Machine-learning estimates, not calculations

We ran estimated r²SCAN+rVV10 on Rb<sub>2</sub>S (110) with a ZrW<sub>2</sub> (110) overlayer (remark: this method failed a lab check: work of separation) and found that its ideal work of separation (W<sub>sep</sub>) is 1.32 J/m^2.
We ran estimated r²SCAN+rVV10 on Co<sub>2</sub>MnGa (110) with a PtCoO<sub>2</sub> (0001) overlayer and found that its ideal work of separation (W<sub>sep</sub>) is 5.66 J/m^2.